# Machine-learning estimates for materials that may not exist (not simulated directly)

NbBO4 [I-4] was studied in ML-DFT-r2SCAN, where its energy of cohesion equals 6.62 eV atom⁻¹.